These calculated values have been blurred a little, so none is exact

compound & case & functional & energy of the 0/-1 transition above the valence band top [eV] \\
\hline
baddeleyite-type HfO2 & Al substituting for Hf paired with a Ti atom occupying a Hf site & approximate HSE06 & 1.28 \\